# Properties predicted by machine learning for real and hypothetical materials (not first-principles results)

With ML-r2SCAN with hybrid band edges, we obtain for the a-Y0.6Tb0.4O1.09N0.27/GaN heterojunction (remark: a learned potential made the glass; this method failed a lab check; 4f levels left out) a conduction band offset (CBO, barrier for electrons) of 1.0 eV. Calculations on Pd(001) on Ta2O5(111) (B-type pentoxide structure) with ML-r2SCAN+rVV10 with HSE06 band edges yield a Schottky barrier height for electrons of 1.6 eV. With ML-r2SCAN+rVV10, we obtain for trigonal SrMg2Bi2 (0001) on an ε-GaSe (0001) substrate (remark: this method failed a lab check) a separation work of 0.3 J/m². Calculations on amorphous As26Ga7Te8Se59 with ML-r2SCAN+D3 (remark: a learned potential made the glass) yield an energy of formation of -0.1 eV per atom.